Surrogate-model predictions

| Compound | Theory | Remark | Result |
|---|---|---|---|
| Ni(001) on TiSi(210) (FeB structure) | surrogate r2SCAN+rVV10 | this method has passed no lab check, and failed one on pairs that react | work of separation (WoS) 4.59 J/m^2 |
| cubic Cu (111)/tetragonal Nb3Si2 (110) interface | surrogate r2SCAN+rVV10 | - | work of interfacial separation 3.62 J/m^2 |
| trigonal La2O3 (01-11)/rhombohedral RbDyS2 (0001) interface | surrogate r2SCAN+rVV10 | - | work of interfacial separation 0.26 J/m^2 |
| tetragonal NbAs (001)/cubic YbPd (110) interface | surrogate r2SCAN+rVV10 | - | work of interfacial separation 2.71 J/m^2 |
| cubic CuS2 (100)/hexagonal PtSb (10-10) interface | surrogate r2SCAN+rVV10 | - | work of interfacial separation 0.5 J/m^2 |
| P21/m Nb2Se3(10-1) on P-3m1 PtTe2(0001) | surrogate r2SCAN+rVV10 | - | work of interfacial separation 0.38 J/m^2 |
| rhombohedral Ni3Se2 (11-20)/cubic InP (110) interface | surrogate r2SCAN+rVV10 | this method failed a lab check: work of separation | work of interfacial separation 2.26 J/m^2 |
| orthorhombic W2C (010)/trigonal PdTe2 (0001) interface | surrogate r2SCAN+rVV10 | - | work of interfacial separation 2.44 J/m^2 |
| hexagonal NbB2 (10-11)/trigonal CaMg2N2 (0001) interface | surrogate r2SCAN+rVV10 | this method failed a lab check: work of separation | work of interfacial separation 1.38 J/m^2 |
| Be (0001) deposited on Pd2Si (0001) | surrogate r2SCAN+rVV10 | this method has passed no lab check, and failed one on pairs that react | work of separation (WoS) 2.91 J/m^2 |
| Cu3Au (111) deposited on B-terminated MgB2 (10−14) | surrogate r2SCAN+rVV10 | this method has passed no lab check, and failed one on pairs that react | work of separation (WoS) 2.46 J/m^2 |
| Ga (010) deposited on Ni2B (101) | surrogate r2SCAN+rVV10 | this method has passed no lab check, and failed one on pairs that react | work of separation (WoS) 3.34 J/m^2 |
| P6/mmm VB2(10-12) on Pm-3m Mg3NF3(100) | surrogate r2SCAN+rVV10 | this method failed a lab check: work of separation | work of interfacial separation 2.27 J/m^2 |
| Fd-3m LaNi2(100) on Fm-3m ZrN(100) | surrogate r2SCAN+rVV10 | - | work of interfacial separation 2.12 J/m^2 |
| hexagonal MoC (11-20)/HfO2 (001) (Pbca) interface | surrogate r2SCAN+rVV10 | this method failed a lab check: work of separation | work of interfacial separation 2.19 J/m^2 |
| cubic YMg (100)/cubic Mg2Si (110) interface | surrogate r2SCAN+rVV10 | this method failed a lab check: work of separation | work of interfacial separation 1.92 J/m^2 |